# Estimates from a network trained on simulations (not simulated directly)

Task: estimate the ML-r2SCAN+rVV10 result for cubic GeTe(111) on top of Ca2Si(011) (remark: this method failed a lab check).
Answer: work of interfacial separation 1.53 J m-2

Task: estimate the ML-HSE06 result for S_O in O2 Rb1 Sc1 [R-3m] (remark: further charges may be stable).
Answer: (1+/0) CTL above the VBM 0.91 eV

Task: estimate the ML-r2SCAN+rVV10 result for a-Se0.68Sn0.27S0.05 (remark: a learned potential made the glass).
Answer: ρ 4.73 g/cm3

Task: estimate the ML-r2SCAN+U result for Cu1 Mn2 O8 P2 [P-1].
Answer: estimated E_g 1.13 eV

Task: estimate the ML-r2SCAN+rVV10 result for Br1 Cs2 I5 Np1 [I4mm].
Answer: estimated E_g 1.31 eV

Q: What does ML-r2SCAN+rVV10 give for ZrZnAl2 [P4/mmm]?
A: The plasma energy is 5.58 eV.

Task: estimate the ML-r2SCAN+rVV10 with HSE06 band edges result for the Ir(100)/ML Bi2Se3 junction (remark: this method failed a lab check).
Answer: electron injection barrier -0.50 eV

Task: estimate the ML-r2SCAN+rVV10 with HSE06 band edges result for the NiAl(110)/ML PdS2 junction (remark: this method failed a lab check).
Answer: electron injection barrier 0.77 eV

Q: What does ML-r2SCAN with HSE06 band edges give for ScAu on Cd2SeTe(001) (remark: this method failed a lab check)?
A: The electron injection barrier is -0.17 eV.

Task: estimate the ML model of a dielectric-dependent hybrid + SOC result for a BiScO3/PbTi0.75Zr0.25O3 heterostructure on a (001) SrTiO3 substrate (remark: this method failed a lab check).
Answer: conduction-band offset (PbZr0.25Ti0.75O3 minus BiScO3) -1.02 eV

Q: What does ML-r2SCAN give for Cs1 F1 O7 P2 Si1 [P21]?
A: The electronic dielectric constant is 2.35.

Task: estimate the ML-r2SCAN+U result for Bi1 Na1 O5 Si1 [C2/c] (remark: without LO-TO splitting).
Answer: maximum zone-center phonon frequency (no LO-TO splitting) 938 1/cm

Q: What does ML-r2SCAN+rVV10 give for bilayer CaAs2Se4 (remark: this method failed a lab check)?
A: The interlayer separation energy is 0.304 J m-2.

Task: estimate the ML-r2SCAN result for Al1 Cd1 In1 O4 [P21/c].
Answer: conduction-band effective mass 0.29 m0

Q: What does an ML model of a learned potential give for a-Se0.39Ge0.31Te0.21Si0.09?
A: The ρ is 4.43 g/cm3.

Task: estimate the ML-r2SCAN result for a (0001)-oriented Al1 F6 Ga1 Zn1 surface [P312].
Answer: ionization potential 6.98 eV

Task: estimate the ML-r2SCAN result for Al1 F5 Sr1 [P212121] (remark: without LO-TO splitting).
Answer: maximum zone-center phonon frequency (no LO-TO splitting) 701 1/cm

Task: estimate the ML-r2SCAN result for a (0001)-oriented Ir1 O6 Sc1 Ti1 surface [P-31c].
Answer: surface energy 0.94 J m-2

Q: What does ML-r2SCAN+D4 give for Al1 B4 Mg2 Nb7 [Cm]?
A: The bulk modulus is 147 GPa.

Q: What does ML-r2SCAN+rVV10 give for Re(0001)/Si2N2O(010) (remark: this method failed a lab check)?
A: The work of separation (WoS) is 2.50 J m-2.

Task: estimate the ML-r2SCAN+rVV10 result for Os(0001)/NbO(110) (remark: this method failed a lab check).
Answer: work of separation (WoS) 3.89 J m-2

Task: estimate the ML-r2SCAN with HSE06 band edges result for the Zr2Cu/ZnO(000-1) contact (remark: this method failed a lab check).
Answer: electron injection barrier -0.18 eV

Q: What does ML-r2SCAN+rVV10 with HSE06 band edges give for the In(001)/ML MoS2 junction (remark: this method failed a lab check)?
A: The electron injection barrier is 0.34 eV.

Task: estimate the ML-DD-r2SCANH with spin-orbit coupling result for Hf2 In2 O7 [C2/c].
Answer: estimated E_g 5.25 eV

Task: estimate the ML-r2SCAN+rVV10 with HSE06 band edges result for TiN(001)/YF3(010).
Answer: electron injection barrier 2.26 eV

Q: What does ML-r2SCAN give for a-Si0.85Al0.09Y0.06O1.93 (remark: a learned potential made the glass)?
A: The formation energy per atom is -2.97 eV per atom.

Task: estimate the ML-r2SCAN result for the Pt3In/In2AsP(110) contact.
Answer: specific interfacial energy 0.18 J m-2

Task: estimate the ML-HSE06 result for S_F in Ag2 F8 Zn3 [C2/m] (remark: further charges may be stable).
Answer: (0/1-) CTL above the VBM 1.64 eV

Q: What does ML-r2SCAN+rVV10 give for Pt(111) on top of NdNbO4(010) (remark: this method failed a lab check)?
A: The work of interfacial separation is 0.98 J m-2.

Q: What does ML-r2SCAN+rVV10 give for the (10-14) surface of NaAcS2 [R-3m]?
A: The ionization potential is 4.96 eV.

Task: estimate the ML-r2SCAN result for a (10-14)-oriented Ir1 O6 Sr3 Tl1 surface [R-3m] (from the bulk band edges).
Answer: ionization potential 2.94 eV

Q: What does ML-r2SCAN+rVV10 give for V_S^{0} in As2 Cu9 S12 Sb1 [I-42m] (sulfur-rich environment)?
A: The defect formation enthalpy ΔH_f is 0.96 eV.